amorphous W72Al19Ta9 oxide by ML-r²SCAN+rVV10 (remark: a learned potential made the glass) -> density 5.21 g/cc
(101)-oriented SnF₄ surface (space group I4₁/a, #88) by ML-DFT (r2SCAN) -> surface energy per unit area 0.34 J m-2
In7Al (space group Fm-3m) by ML-DFT (r2SCAN) -> modulus of rigidity 6.8 GPa
Ta₂Ni/GaN(101̄0) contact by ML-DFT (r2SCAN) -> interface energy E_int 1.17 J m-2